Sr$_{2}$(H$_{2}$VO$_{3}$)$_{2}$(C$_{2}$O$_{4}$) (C2/c) | ML-r²SCAN+rVV10 | m$_{h}$* 12.2 m_0
Cs2ThMo3O12 (R-3m) | ML-r2SCAN meta-GGA | m$_{h}$* 4.1 m_0
MnCo$_{9}$O$_{20}$ (P-1) | ML-r²SCAN+U+rVV10 | m$_{h}$* 5.5 m_0
K2AsScTe4 (P2/m) | ML-r²SCAN+rVV10 | m$_{h}$* 0.77 m_0
MnLuCsSe$_{3}$ (Cmcm) | ML-r²SCAN+rVV10 | m$_{h}$* 2.38 m_0
Na2LiF3 (Immm) | ML-r2SCAN meta-GGA | m$_{h}$* 4.2 m_0
Cu$_{2}$Mg$_{2}$Ca$_{3}$P$_{4}$ (P-3m1) | ML-r2SCAN meta-GGA | m$_{h}$* 0.321 m_0
MgMn(SCF)$_{3}$·3H$_{2}$O (P-3) | ML-r²SCAN+rVV10 | m$_{h}$* 10.4 m_0